Machine-learning estimates, not calculations

Formula	Functional	Remark	Result
orthorhombic Zr2Se(100)/orthorhombic scandium monogermanide (010) interface	estimated r²SCAN+rVV10	-	work per unit area to separate the interface into two free surfaces 1.81 J m-2
sodium(110)/strontium fluoride (110) interface	estimated r²SCAN+rVV10	this method failed a lab check: a work of adhesion's change between two substrates	reversible work per unit area to separate the interface into two free surfaces 0.46 J m-2
cubic Li2AgSb(110)/rhombohedral RbLuS2(10-11) interface	estimated r²SCAN+rVV10	-	work per unit area to separate the interface into two free surfaces 0.49 J m-2
P6322 Ni3N(10-11) on P-6m2 NbN(10-11)	estimated r²SCAN+rVV10	-	work per unit area to separate the interface into two free surfaces 4.29 J m-2
cubic niobium(110)/rhombohedral thallium bismuth telluride (0001) interface	estimated r²SCAN+rVV10	this method failed a lab check: work of separation	work per unit area to separate the interface into two free surfaces 1.77 J m-2
monoclinic titanium monoxide (20-1)/cubic lithium hydride (100) interface	estimated r²SCAN+rVV10	this method failed a lab check: work of separation	work per unit area to separate the interface into two free surfaces 1.53 J m-2
cubic scandium dodecaboride (100)/cubic YZn(100) interface	estimated r²SCAN+rVV10	-	work per unit area to separate the interface into two free surfaces 3.95 J m-2
hexagonal trititanium aluminide (0001)/trigonal calcium iodide (0001) interface	estimated r²SCAN+rVV10	this method failed a lab check: work of separation	work per unit area to separate the interface into two free surfaces 0.29 J m-2